Approximate values from a learned model for materials that may not exist (not simulated directly):

[ML-r2SCAN meta-GGA] thallium yttrium indium oxide (TlY₈In₇O₂₄) (P1̄), (100) facet: surface energy = 1.3 J/m²
[ML-r2SCAN+rVV10 with HSE06 band edges] ordered Mg₀.₅Zn₀.₅Se (P3m1), Ce substituting for Zn (remark: further charges may be stable): transition level above valence band (+1/0) = 2.7 eV
[an ML model of a dielectric-dependent hybrid + SOC] LaScO₃–PbSnO₃ heterointerface on K₀.₅Ag₀.₅TaO₃(001) (remark: this method failed a lab check): electron barrier from the first layer into the second = -2.6 eV
[ML-r2SCAN+rVV10] C₁₂H₁₆BrFN₂Pd (P1̄): hole mass = 13 m_e
[ML-HSE06 hybrid DFT] LiIn2S4 (P4/nnc), (100) surface, from the bulk band edges: ionization potential = 7.0 eV
[ML-r2SCAN meta-GGA] non-crystalline Ge₅₆Sb₁₂Se₉S₂₃ (remark: a learned potential made the glass): static dielectric constant = 23
[ML-r2SCAN meta-GGA] strontium gadolinium indium oxide (SrGdInO₄) (I4mm), (110) facet: ionization potential = 5.6 eV
[ML-r2SCAN meta-GGA] titanium gallium aluminum carbide (Ti₄GaAlC₃) (P2/m), (110) facet: work function = 3.9 eV